Machine-learning estimates, not calculations

Compound  Space group  System  Theory  Result
wurtzite AlN  P63mc  As on N's site next to a vacancy of N  surrogate HSE06 hybrid DFT  pair binding energy (isolated defects minus complex) for As_N× + V_N• ⇌ (As_N–V_N)• 0.6 eV
rutile GeO2  -  complex of a Fe dopant on a Ge site and a C dopant on an O site (Fe_Ge–C_O)  surrogate HSE06 hybrid DFT  pair binding energy (isolated defects minus complex) for C_O• + Fe_Ge′ ⇌ (C_O–Fe_Ge)× 1.43 eV
bixbyite In2O3  Ia-3  complex of the F interstitial and an Y dopant on an In site (F_i–Y_In)  surrogate HSE06 hybrid DFT  pair binding energy (isolated defects minus complex) for Y_In× + F_i• ⇌ (Y_In–F_i)• 0.4 eV
wurtzite GaN  P63mc  Re on Ga's site next to interstitial F  ML-estimated HSE06 hybrid DFT  pair binding energy (isolated defects minus complex) for neutral pair from neutral constituents 2.77 eV